Properties predicted by machine learning (not first-principles results)

Calculations on AgCe₂S₄ (Fdd2) with ML-PBEsol yield a bulk modulus B_0 of 69 GPa.
Calculations on Ti₃Nb₂SiSn₃C₃ (P-3m1) with ML-r2SCAN yield a modulus of rigidity (G) of 74 GPa.
Calculations on LiScP2O7 (P21) with ML-r2SCAN (remark: without LO-TO splitting) yield a highest optical phonon frequency at Γ of 1219 1/cm.
With ML-r²SCAN+rVV10, we obtain for Mn₃ScCs₃S₆ (C2/m) a bulk modulus B_0 of 37.3 GPa.
With ML-r²SCAN+rVV10, we obtain for Fd-3m PrMg2(100) on R-3m PtCoO2(01-12) (remark: this method failed a lab check) a work of separation per unit area of 2.89 J m-2.
Calculations on YHfB₃Bi (P-3m1) with ML-r2SCAN yield an estimated VBM–CBM gap of 0.00 eV.
Calculations on RuTi₂O₆ (P2₁/c) with ML-HSE06+D3 yield an estimated VBM–CBM gap of 1.61 eV.
With ML-r²SCAN+rVV10 with HSE06 band edges, we obtain for the antifluorite-type Li₂O(111)–K(110) interface a Schottky barrier to the conduction band of 3.52 eV.
With ML-r2SCAN, we obtain for Zn7Mo8Se2S28 (I-4) a formation energy from the elements of -0.70 eV per atom.
Calculations on BaCu4CO(PO4)4 (P4212) with ML-r2SCAN yield an electron effective mass of 16.9 m₀.
With ML-HSE06, we obtain for Mg₈Cd₇GdPSe₈S₇ (Cm) an estimated VBM–CBM gap of 2.33 eV.
With ML-r²SCAN+rVV10, we obtain for LiMoO₄·3H₂O (P6₃mc) (remark: without LO-TO splitting) a highest optical phonon frequency at Γ of 3775 1/cm.
With ML-r²SCAN+rVV10, we obtain for GaAlSb₂ (I-42d) (remark: without LO-TO splitting) a highest optical phonon frequency at Γ of 325 1/cm.
Calculations on a-S₀.₆₆Ge₀.₂₃Ga₀.₁₁ with ML-r²SCAN+D3 (remark: a learned potential made the glass) yield a form. energy of -0.36 eV per atom.
With ML-r2SCAN, we obtain for V11Co3 (P6/mmm) a formation energy from the elements of -0.08 eV per atom.
Calculations on Sc₃In on an In₂AsP(110) substrate with ML-r2SCAN yield an interface energy of -1.79 J m-2.
With ML-HSE06, we obtain for the (001) surface of ZnNbO3F (C2/m) (from the bulk band edges) a VBM depth below vacuum of 8.12 eV.
Calculations on SrBa₃Ge₂ (Ibam) with ML-r2SCAN yield an electron effective mass of 0.253 m₀.
With ML-r²SCAN+rVV10, we obtain for ZrGe₂(001) grown on hexagonal MoTe₂(0001) (remark: this method failed a lab check) a work of separation per unit area of 0.51 J m-2.
With ML-r2SCAN, we obtain for AgMg₃Ba (P2₁/m) a formation energy from the elements of -0.09 eV per atom.
Calculations on LaO₂H₂Cl (P2₁/m) with ML-r²SCAN+rVV10 (remark: without LO-TO splitting) yield a highest optical phonon frequency at Γ of 3772 1/cm.
With ML-r2SCAN, we obtain for a-Nb₀.₆₁Ga₀.₂₆La₀.₁₃O₂.₁₁ (remark: a learned potential made the glass) a low-frequency dielectric constant of 19.0.
With an ML model of a dielectric-dependent hybrid + spin-orbit coupling, we obtain for the interface of BaZrO₃ with BaZrₓSn₁₋ₓO₃ (x = 0.75), strained to SrHfO₃ (001) (remark: this method failed a lab check) an E_v(BaZrO₃) - E_v(BaZr₀.₇₅Sn₀.₂₅O₃) of 0.06 eV.
With ML-r²SCAN+rVV10, we obtain for InS(100) grown on Cu₃NbSe₄(110) (remark: this method failed a lab check) a work of separation per unit area of 0.51 J m-2.
Calculations on Li vacancy in Li3IrO3 (Immm) with ML-HSE06 (remark: further charges may be stable) yield a (−/0) thermodynamic transition level above the valence band edge of 0.48 eV.
Calculations on Lu₃AsS₃ (R3c) with ML-HSE06 yield an estimated VBM–CBM gap of 1.35 eV.
Calculations on LiHfAl4In2 (P4/mmm) with ML-r2SCAN yield a bulk modulus B_0 of 80 GPa.
With ML-r2SCAN, we obtain for the (10-10) surface of ScHfCoOs3 (P63mc) a vacuum work function of 3.80 eV.
Calculations on Nb₈Ga₇ScO₃₂ (Cm) with ML-r²SCAN0 yield a formation energy from the elements of -2.68 eV per atom.
With ML-r²SCAN+rVV10, we obtain for the phosphorus–antimony anti-site defect pair in SbPS₃ (Pnma) (charge: 0) an antisite pair formation energy (nearby sites) of 0.88 eV.
Calculations on amorphous Hf61B23Ti16 oxide with ML-r²SCAN+rVV10 (remark: a learned potential made the glass) yield an energy of formation from the elements of -3.41 eV per atom.
With ML-r²SCAN+rVV10, we obtain for Zr₃Hf₃Nd₂NaN₇(001) surface (Pm) a surface energy per unit area of 0.82 J m-2.